crystal  method  remark  result
β-(In<sub>0.25</sub>Ga<sub>0.75</sub>)<sub>2</sub>O<sub>3</sub>–β-(Al<sub>0.125</sub>Ga<sub>0.875</sub>)<sub>2</sub>O<sub>3</sub> heterointerface, coherently strained to (−201)-oriented β-Ga<sub>2</sub>O<sub>3</sub>  an ML model of a dielectric-dependent hybrid + SOC  this method failed a lab check  ΔE<sub>c</sub> (β-Al<sub>0.25</sub>Ga<sub>1.75</sub>O<sub>3</sub> relative to β-In<sub>0.5</sub>Ga<sub>1.5</sub>O<sub>3</sub>) 0.35 eV
BiGaO<sub>3</sub>–KNbO<sub>3</sub> heterointerface, coherently strained to (001)-oriented BaZr<sub>0.75</sub>Ti<sub>0.25</sub>O<sub>3</sub>  an ML model of a dielectric-dependent hybrid + SOC  this method failed a lab check  ΔE<sub>c</sub> (KNbO<sub>3</sub> relative to BiGaO<sub>3</sub>) -0.52 eV